These calculated values have been blurred a little, so none is exact.

System: Ir3Zr on amorphous Al2O3 (remark: a learned potential made the glass; doubtful); functional: approximate r2SCAN with HSE06 band edges; barrier height ΦBp: 4.38 eV.
The table lists the approximate HSE association energy (neutral defects, > 0 is attractive) for Sc on the Si site complexed with a C interstitial in 4H-SiC (No. 186) as about 2.1 eV.
Using approximate HSE, we find that the segregation energy from bulk Si for Tl substituting for Si at the interface between GaP and the Si(001) substrate (1.69×10¹⁴ cm⁻²) is about -0.71 eV.
Checked the approximate HSE energy to transfer the dopant from the Si₀.₇₅Ge₀.₂₅ interior to the interface for Sn substituting for Ge or Si at the Si₀.₇₅Ge₀.₂₅/Si(110) heterointerface (1.19×10¹⁴ cm⁻²) (remark: the alloy is an ordered stand-in) and got about -0.02 eV.
For the CBM of HfZrO₄ relative to CdSe for P6₃mc CdSe(112̄0) covered by P1̄ HfZrO₄(001) [baddeleyite (001)], the approximate r2SCAN+rVV10 with HSE06 band edges value is about 1.63 eV.
